Estimates only: a machine-learned model predicted what each named method would give, and no value below is a calculation or measurement. Some random noise has been added.

ML-predicted HSE06 pairing energy for neutral pair from neutral constituents (> 0 is attractive) for S on P's site next to interstitial Zr in zinc-blende InP (F-43m): 0.3 eV.
ML-predicted HSE06 association energy for neutral defects (energy released on pairing) for the complex formed by the silicon vacancy and a zinc interstitial defect in zincblende silicon carbide: 8.86 eV.
Within ML-predicted HSE06, the neutral-pair binding energy (positive when the pair is more stable than its separate neutral parts) for a defect pair in MoS₂ monolayer with an empty Mo lattice site next to a single Si atom replacing S comes to about 2.8 eV.
Note on the Fe$_\text{i}$-Ag$_\text{Zr}$ complex in monoclinic ZrO$_{2}$ (P2$_{1}$/c): E$_{bind}$ (neutral pair from neutral constituents, energy cost of separating the pair) with ML-predicted HSE06 is about 5.4 eV.
With ML-predicted HSE06, the association energy for neutral defects (> 0 is attractive) for Cu on Ti's site next to Ru on Ti's site in rutile TiO2 (P42/mnm) is 0.67 eV.
The binding energy (positive if they attract) (between neutral defects) that ML-predicted HSE06 assigns to Y on Zr's site next to interstitial O in ZrSiO4 (I41/amd) is about 0.74 eV.
What does ML-predicted HSE06 give for the defect-defect binding energy of WSe₂ monolayer containing an extra Li atom on the monolayer and a single Au atom replacing W as nearest neighbours (remark: all defects neutral)? about 2.2 eV.
Note that the ML-predicted HSE06 binding energy (positive if they attract) (between neutral defects) for a Hf–Mn defect pair (Hfᵢ–Mnᵢ) in h-BN is about 1.88 eV.
The ML-predicted HSE06 binding energy (positive if they attract) (between neutral defects) for Zn_Zr-Si_Zr in ordered Hf0.5Zr0.5O2 (Pc, ordered arrangement of the alloy atoms) is about 0.8 eV.
Q: What is the ML-predicted HSE06 E_bind for neutral defects (positive means attraction) for the boron–sodium complex (B_{i}–Na_{i}) in gallium antimonide-I? A: about 0.5 eV.
When the O-P pair (Oᵢ–P_O) in cubic scandia (Ia3̄) is treated with ML-predicted HSE06, the binding energy (positive if they attract) (between neutral defects) is 2.6 eV.
Entry for Mg on In's site next to interstitial S in zinc-blende InP (F-43m): ML-predicted HSE06 Eb for neutral pair from neutral constituents (positive means attraction) = about 1.0 eV.
The value we adopt for the ML-predicted HSE06 complex binding energy for neutral defects (energy released on pairing) of the Te–Ag complex (Te_Se–Ag_i) in 2H-tungsten diselenide (P6_3/mmc, no. 194) is about 0.32 eV.
The pairing energy (neutral pair from neutral constituents, energy released on pairing) obtained with ML-predicted HSE06 for the P$_{\mathrm{O}}$-Zn$_{\mathrm{Sc}}$ complex in cubic scandia is about 1.9 eV.
